Cs9Rb2Na4Al2As7 [P3m1, no. 156]; ML-r2SCAN+rVV10; density of states effective mass for electrons: 0.246 mₑ
B5H7N3 [P212121]; ML-r2SCAN+rVV10; density of states effective mass for electrons: 5.5 mₑ
Tl3PO4 [P63]; ML-r²SCAN; density of states effective mass for electrons: 0.94 mₑ
YAgTeS [P3m1]; ML-r2SCAN+rVV10; density of states effective mass for electrons: 2.9 mₑ
SrNbSi2O7 [C2, no. 5]; ML-r²SCAN; density of states effective mass for electrons: 7.1 mₑ
NaY2F7 [Cmm2]; ML-r²SCAN; density of states effective mass for electrons: 0.63 mₑ
Pt2Br3F5 [P21]; ML-r²SCAN; density of states effective mass for electrons: 3.6 mₑ
Pb32H30Cu2Br6O6 [P-1, no. 2]; ML-r2SCAN+rVV10; density of states effective mass for electrons: 1.28 mₑ
K18H16FeN14O2 [P-1, no. 2]; ML-r2SCAN+rVV10; density of states effective mass for electrons: 1.90 mₑ
RbYTe2 [R-3m, no. 166]; ML-r2SCAN+rVV10; density of states effective mass for electrons: 1.39 mₑ
ZnCoSiAgTe4 [C2]; ML-r2SCAN+rVV10; density of states effective mass for electrons: 2.43 mₑ
In2UI6 [P21/c]; ML-r2SCAN+U; density of states effective mass for electrons: 8.1 mₑ
K3VS3Se [R3c, no. 161]; ML-r²SCAN; density of states effective mass for electrons: 5.0 mₑ
RaBAsO5 [P3221]; ML-r²SCAN; density of states effective mass for electrons: 0.48 mₑ
C16H14ClN3O2 [P1, no. 1]; ML-r2SCAN+rVV10; density of states effective mass for electrons: 6.9 mₑ
CsLiLa2Br8 [P2/m, no. 10]; ML-r2SCAN+rVV10; density of states effective mass for electrons: 20.0 mₑ
Bi2O(TeO4)2 [P-1]; ML-r²SCAN; density of states effective mass for electrons: 1.37 mₑ
SrCaAgSb [F-43m, no. 216]; ML-r2SCAN+rVV10; density of states effective mass for electrons: 0.95 mₑ
Ag2ScCrSe4 [R-3]; ML-r²SCAN; density of states effective mass for electrons: 2.58 mₑ
Sr3La2ZnWSF6 [Pm, no. 6]; ML-r²SCAN; density of states effective mass for electrons: 1.56 mₑ
CaB2CdO5 [I4/mcm, no. 140]; ML-r²SCAN; density of states effective mass for electrons: 0.47 mₑ
C2H3Cd2N3O5S [C2/c, no. 15]; ML-r2SCAN+rVV10; density of states effective mass for electrons: 0.71 mₑ
BeGaSiP3 [P-6m2, no. 187]; ML-r²SCAN; density of states effective mass for electrons: 0.78 mₑ
PbGeSeS [Pmm2, no. 25]; ML-r2SCAN+rVV10; density of states effective mass for electrons: 0.45 mₑ